Surrogate-model predictions

4H-SiC [P63mc], As on Si's site next to interstitial vanadium (V, which isn't a vacancy) by ML-estimated HSE06 (remark: shallow levels aren't counted) => ε(2+/+) − E_v 1.73 eV
α-quartz SiO2, one Cu atom in an interstitial position next to an interstitial F atom by ML-predicted HSE06 => binding energy (positive if they attract) (between neutral defects) 5.87 eV
hexagonal BN, 1NN complex of S substituting for N with Mn substituting for B by estimated HSE06 => binding energy of the complex formed via Mn_B(0) + S_N(+1) → Mn_B–S_N(+1) 0.82 eV
wurtzite BeO, one Se atom in place of a host O atom directly beside Ba occupying one Be site by estimated HSE06 => binding energy associated with Ba_Be(-2) + Se_O(0) → Ba_Be–Se_O(-2) 1.75 eV
hexagonal GaN, Hf_Ga-P_N complex by estimated HSE06 => binding energy (positive if they attract) (Hf_Ga(+1) + P_N(0) → Hf_Ga–P_N(+1)) -0.22 eV
bixbyite In2O3, As on O's site next to Cd on In's site by ML-HSE06 (remark: shallow levels aren't counted) => ε(0/-1) above the valence band maximum 2.45 eV
zinc-blende GaAs [F-43m], nearest-neighbour pair of Ga at a site normally held by As and substitutional Al on the Ga site by surrogate HSE06 => stabilization energy of the pair in Al_Ga(0) + Ga_As(-2) → Al_Ga–Ga_As(-2) -0.06 eV
Y3Al5O12 [Ia-3d], C migration by the vacancy mechanism, garnet, on O's site, paired with a vacancy of O, charge 0 by ML-estimated r2SCAN => migration barrier 1.84 eV
GaP [F-43m], Re migration by the vacancy mechanism, zinc-blende, on Ga's site, paired with a vacancy of Ga, charge +1 by estimated r2SCAN => rate-limiting migration barrier 2.47 eV
zinc-blende InP, nearest-neighbour pair of substitutional Ga on the In site and one N atom in an interstitial position by ML-predicted HSE06 (remark: shallow levels aren't counted) => ε(+1/0) measured down from the conduction band edge 0.79 eV
monoclinic Ga2O3, complex of substitutional Sb on the Ga sublattice and a Ti_Ga substitution by estimated HSE06 => binding energy of the pair in charge state +1 0.15 eV
cubic Y2O3 [Ia-3], Ge_Y-C_i complex by estimated HSE06 => binding energy at E_F = the conduction band's bottom -0.1 eV
beta-Si3N4, Ge atom occupying a Si site paired with La in place of one Si atom by ML-predicted HSE06 => energy lowering upon pairing, Ge_Si(0) + La_Si(-1) → Ge_Si–La_Si(-1) -0.02 eV
baddeleyite (ZrO2), K_Zr-Zn_Zr complex by surrogate HSE06 => pair binding energy at total charge -5 -0.54 eV
fluorite CaF2, Re_Ca-Ti_Ca pair by ML-HSE06 => binding energy, neutral complex from neutral partners 0.86 eV
wurtzite ZnO, Ni-on-Zn substitution immediately neighbouring the Si_Zn substitutional defect by estimated HSE06 => binding energy (positive if they attract) (Ni_Zn(0) + Si_Zn(+2) → Ni_Zn–Si_Zn(+2)) -0.08 eV
bulk 2H-WS2, Cu-on-W substitution immediately neighbouring substitutional C on the S site by estimated HSE06 (remark: shallow levels aren't counted) => thermodynamic 0/-1 level above the valence band 0.39 eV
ferroelectric orthorhombic HfO2, single Na interstitial and the Fe interstitial on neighbouring sites by estimated HSE06 (remark: shallow levels aren't counted) => +5/+4 thermodynamic level (from VBM) 0.86 eV
θ-Al2O3, nearest-neighbour pair of P substituting for O and N at a site normally held by O by estimated HSE06 (remark: shallow levels aren't counted) => +2/+1 thermodynamic level below the CBM 4.26 eV
ceria (CeO2) [Fm-3m], phosphorus in place of one cerium atom beside substitutional carbon on the oxygen sublattice by ML-estimated HSE06 (remark: shallow levels aren't counted) => (+1/-1) level measured from the valence band maximum 2.68 eV
diamond cubic Si [Fd-3m], K interstitial and Ag at a site normally held by Si on neighbouring sites by ML-predicted HSE06 => neutral-state association energy 1.19 eV
GaSb [F-43m], Sn migration by the vacancy mechanism, zinc-blende, on Ga's site, paired with a vacancy of Ga, charge -1 by ML-predicted r2SCAN => migration energy 1.64 eV
C [Fd-3m], vacancy-mediated F diffusion, diamond-cubic, on C's site, paired with a vacancy of C, charge +1 by ML-r2SCAN => activation energy for migration 6.1 eV
bulk 2H-MoS2, vacant Mo site beside substitutional Ag on the Mo sublattice by ML-estimated HSE06 => binding energy (positive if they attract) (Ag_Mo(-1) + v_Mo(-2) → Ag_Mo–v_Mo(-3)) 1.01 eV